# Properties predicted by machine learning for known or invented materials (not first-principles results)

According to ML-r2SCAN meta-GGA, a (331)-oriented surface of PdGaSn [No. 216] has a specific surface energy of 0.8 J/m².
At the ML-r2SCAN meta-GGA level, amorphous Fe50Co22La20Ga8 (remark: a learned potential made the glass) shows a ΔEf of 0.1 eV/atom.
At the ML model of the study of adsorption in HSE06 (starting from r2SCAN+rVV10's structures) level, a (010)-oriented surface of KPbCl3 [No. 62] shows an E_ads of CO (HSE06) of -0.1 eV.
According to ML-r2SCANh, Be8Si7TlSn16S32 [No. 4] has a ΔEf of -0.7 eV/atom.
At the ML-r2SCAN meta-GGA level, Ba3Ge4Nb4O21 [No. 1] shows a ΔEf of -2.7 eV/atom.
According to ML-r2SCAN with hybrid band edges, the a-Zr0.5Al0.5Te1.5N0.17–4H-SiC interface (remark: a learned potential made the glass; this method failed a lab check) has a conduction band offset (barrier for electrons) of 0.4 eV.
According to ML-r2SCAN meta-GGA, a single silver impurity atom in Sn [No. 194] has a heat of solution ΔH_sol from the pure element of 0.8 eV.
At the ML-r2SCAN meta-GGA level, Ca2Pt4Zn3 [No. 64] shows a shear elastic modulus of 42 GPa.
According to ML-r2SCAN with HSE06 band edges, a bismuth atom occupying a silicon lattice site in lisitsynite (KSi2BO6) (remark: further charges may be stable) has a charge-state transition level (0/+1) referenced to the VBM of 2.7 eV.
According to ML-r2SCAN with HSE06 band edges, interstitial Nb in MgNb2O6 [Pbcn] (remark: further charges may be stable) has a charge-state transition level (0/+1) referenced to the VBM of 3.9 eV.
At the ML-r2SCAN+rVV10 with HSE06 band edges level, P4/mbm V3B2(100) on P-62m SrP(10-10) (remark: this method failed a lab check) shows a ΦBn of 0.2 eV.
At the ML-r2SCAN meta-GGA level, MgZn2GaN3 [P63mc] shows a bulk modulus B of 153 GPa.
At the ML-r2SCAN meta-GGA level, a (110)-oriented surface of La4C2F [No. 74] shows a specific surface energy of 0.6 J/m².
According to ML-r2SCAN meta-GGA, Hf2NiGe2 [No. 12] has a ΔEf of -0.7 eV/atom.
At the ML-r2SCAN+rVV10 level, P63/mmc CrSb(10-10) on I23 Bi12GeO20(110) (remark: this method failed a lab check) shows a separation work of 0.8 J/m².
According to ML-HSE06+SOC, the InAs0.5625P0.4375–Hg0.375Mg0.625Se heterointerface on a (001) AlAs0.375Sb0.625 substrate (remark: this method failed a lab check) has a conduction-band edge of Hg0.375Mg0.625Se above that of InAs0.5625P0.4375 of 0.2 eV.